Ta2Ru5P (Pbam)
functional: ML-DFT-r2SCAN
C44: 152 GPa

monoclinic SrFeSi2 (P2_1/m, No. 11)
functional: ML-DFT-r2SCAN
C44: 62 GPa

La2TiAg4Si3 (P-4m2)
functional: ML-DFT-r2SCAN
C44: 51 GPa

orthorhombic ONi5P3 (Cmcm, No. 63)
functional: ML-DFT-r2SCAN
C44: 57 GPa

hexagonal ScZrTc3Ru (P6_3mc, No. 186)
functional: ML-DFT-r2SCAN
C44: 40 GPa

Mg4Pt2Au (R-3m)
functional: ML-DFT-r2SCAN
C44: 37 GPa

monoclinic Ca5YSe6 (C2/m, No. 12)
functional: ML-r2SCAN+rVV10
C44: 49 GPa

PrYB4 (R-3m)
functional: ML-DFT-r2SCAN
C44: 127 GPa

orthorhombic DyNiIn2 (Cmcm, No. 63)
functional: ML-DFT-r2SCAN
C44: 55 GPa

tetragonal SrAs2F12 (I-42d, No. 122)
functional: ML-r2SCAN+rVV10
C44: 2 GPa

orthorhombic La2Rh5B4 (Fmmm, No. 69)
functional: ML-DFT-r2SCAN
C44: 82 GPa

monoclinic Ca8AlGa2 (C2/m, No. 12)
functional: ML-DFT-r2SCAN
C44: 25 GPa

cubic francium fluoride (Pm-3m, No. 221)
functional: ML-DFT-r2SCAN
C44: 12 GPa

orthorhombic Mo6ZnP4 (Amm2, No. 38)
functional: ML-DFT-r2SCAN
C44: 95 GPa

monoclinic Mn3Sn(WO4)4 (Pm, No. 6)
functional: ML-r2SCAN+U
C44: 47 GPa

hexagonal Mg18MnGa3Si11Ru3 (P-6m2, No. 187)
functional: ML-DFT-r2SCAN
C44: 49 GPa

tetragonal TaPd2Pt (I-4m2, No. 119)
functional: ML-DFT-r2SCAN
C44: 127 GPa

tetragonal Ir2FeSb (P4/mmm, No. 123)
functional: ML-DFT-r2SCAN
C44: 69 GPa

hexagonal SrAu6Ga4 (P-6m2, No. 187)
functional: ML-DFT-r2SCAN
C44: 24 GPa

tetragonal NiSi8 (I4/mmm, No. 139)
functional: ML-DFT-r2SCAN
C44: 68 GPa

rhombohedral SeBiAs (R3m, No. 160)
functional: ML-r2SCAN+rVV10
C44: 13 GPa

tetragonal Sc2Pd9Cu (P4/mmm, No. 123)
functional: ML-DFT-r2SCAN
C44: 79 GPa

NiRh3Zn4 (P4/mmm)
functional: ML-DFT-r2SCAN
C44: 114 GPa

tetragonal Ta4OsCo (P4/mcc, No. 124)
functional: ML-DFT-r2SCAN
C44: 93 GPa